Estimates for ideal, clean interfaces

Crystal & Method & Work of separation [J/m²] \\
\hline
Mg₂Si(110) (Fm-3m) on Ba₅Sb₄(201) (Cmce) & ML-estimated r2SCAN+rVV10 & 1.07 \\